Estimates, from a fitted model

For each compound: ML-estimated modulus of compression [gigapascals]; ML-estimated melting point [K]; ML-estimated formation enthalpy per atom [eV/at.]; ML-estimated Debye temperature [K]; ML-estimated highest optical phonon frequency [cm⁻¹]
Ba3AgO4, 78 1650 -2.3 270 455
Co3Eu2(GeO4)3, 125 1549 -2.2 404 819
monoclinic Na3GaBi4O9 [P21/m], 52 1095 -1.5 271 675
Mg0.9Ni0.1VCuO4, 112 1518 -2.2 482 846
Ge0.1Si0.9O2, 45.1 1374 -3.0 551 1189
Ti3Ga0.011Al1.089C1.8 [P63/mmc], 159 2339 -0.8 738 663
CaTl2Ag2SeS2, 43.2 1046 -0.73 178 267
Y2Sn4CN6, 74 1302 -0.52 333 1290
YZn4, 79 1210 -0.38 333 236
Ti0.75Zr0.25, 97 1699 -0.04 329 221
Sc0.9Zr0.5F3.1, 74 1336 -3.7 418 546
BaMoSiO5, 105 1688 -2.8 442 1005
Mo2Al2C, 174 1943 -0.29 449 674
CaFe2As1.66P0.34, 67 1456 -0.63 275 327
Ga13Co4, 101 1003 -0.29 373 315
NiBr2O6, 32.0 678 -0.25 288 911
Cr2C [P-31m], 247 1939 -0.15 665 655
Zr2.86H3.2O0.8, 131 1574 -1.1 418 1277
As2Sn8O13, 49.6 1229 -1.6 290 776
LaMn0.54Ga0.46O3, 161 1967 -3.0 426 672
Na0.15K1.85MgC2O6, 55 1043 -2.2 450 1421
Nb4Ga5, 156 1705 -0.36 393 296
Li2CoO3, 89 1055 -1.7 537 666
Na3MnBr5 [I4/mcm], 19.1 721 -1.6 183 200